Machine-learning estimates, not calculations

Ru(0001) [P6<sub>3</sub>/mmc] deposited on ZrPtGe(001) [Pnma] by surrogate r²SCAN+rVV10 -> ideal work of separation 4.13 J m-2
Al(001)/NbO(110) by surrogate r²SCAN+rVV10 (remark: this method has passed no lab check, and failed one on pairs that react) -> ideal work of separation 2.81 J m-2
Fm-3m AcH2(110) on P63/mmc Sr(0001) by surrogate r²SCAN+rVV10 -> ideal work of separation 0.87 J m-2
Na(110) on N-ended Ta2N(−12−11) (ε-Fe2N structure) by surrogate r²SCAN+rVV10 (remark: this method has passed no lab check, and failed one on pairs that react) -> ideal work of separation 1.09 J m-2
TlInSe<sub>2</sub>(100) [I4/mcm] deposited on C(100) [Fd-3m] by surrogate r²SCAN+rVV10 -> ideal work of separation 1.06 J m-2
Ni(100) [Fm-3m] deposited on SrMg(100) [Pm-3m] by surrogate r²SCAN+rVV10 -> ideal work of separation 2.82 J m-2
P213 CoSi(111) on F-43m BP(111)B by surrogate r²SCAN+rVV10 (remark: this method failed a lab check: work of separation) -> ideal work of separation 3.32 J m-2
Fm-3m ZrO2(111) on R-3m Bi2GeTe4(0001) by surrogate r²SCAN+rVV10 -> ideal work of separation 0.33 J m-2
Zr(10-10) [P6<sub>3</sub>/mmc] deposited on AlSb(110) [F-43m] by surrogate r²SCAN+rVV10 (remark: this method failed a lab check: work of separation) -> ideal work of separation 2.41 J m-2
Al3Sc(111) on HfSi2(111) (C49 structure) by surrogate r²SCAN+rVV10 (remark: this method has passed no lab check, and failed one on pairs that react) -> ideal work of separation 2.34 J m-2
ZrRu(100) [Pm-3m] deposited on W(111) [Im-3m] by surrogate r²SCAN+rVV10 -> ideal work of separation 5.5 J m-2
LaS(100) [Fm-3m] deposited on ZnIn<sub>2</sub>Se<sub>4</sub>(100) [I-4] by surrogate r²SCAN+rVV10 (remark: this method failed a lab check: work of separation) -> ideal work of separation 1.15 J m-2
Nb(110)/MgSiN<sub>2</sub>(100) by surrogate r²SCAN+rVV10 (remark: this method failed its lab check) -> ideal work of separation 2.63 J m-2
Fm-3m LaMg3(110) on Fm-3m Al(110) by surrogate r²SCAN+rVV10 -> ideal work of separation 1.82 J m-2
Co(110) [Fm-3m] deposited on Ti<sub>3</sub>SiC<sub>2</sub>(0001) [P6<sub>3</sub>/mmc] by surrogate r²SCAN+rVV10 -> ideal work of separation 5.32 J m-2
B(11-20) [R-3m] deposited on BeO(10-10) [P6<sub>3</sub>mc] by surrogate r²SCAN+rVV10 -> ideal work of separation 1.4 J m-2
CoGe(110) [C2/m] deposited on Th(100) [Fm-3m] by surrogate r²SCAN+rVV10 -> ideal work of separation 3.42 J m-2
Ni<sub>3</sub>C(01-12) [R-3c] deposited on Tc(0001) [P6<sub>3</sub>/mmc] by surrogate r²SCAN+rVV10 -> ideal work of separation 4.57 J m-2
TiSb<sub>2</sub>(110) [I4/mcm] deposited on LaOF(001) [P4/nmm] by surrogate r²SCAN+rVV10 (remark: this method failed a lab check: work of separation) -> ideal work of separation 1.19 J m-2
SrPd<sub>2</sub>(111) [Fd-3m] deposited on MgBr<sub>2</sub>(0001) [P-3m1] by surrogate r²SCAN+rVV10 (remark: this method failed a lab check: work of separation) -> ideal work of separation 0.47 J m-2
P63/mmc Zn(0001) on Fm-3m Co2MnAl(111) by surrogate r²SCAN+rVV10 -> ideal work of separation 3.22 J m-2
SrTl(111) [Pm-3m] deposited on V<sub>3</sub>Si(111) [Pm-3n] by surrogate r²SCAN+rVV10 -> ideal work of separation 2.15 J m-2
Fm-3m TiN(100) on Cmcm V2B3(111) by surrogate r²SCAN+rVV10 -> ideal work of separation 2.54 J m-2
Na(110)/SrMoO<sub>4</sub>(112) by surrogate r²SCAN+rVV10 (remark: this method failed a lab check: a work of adhesion's change between two substrates) -> ideal work of separation 0.66 J m-2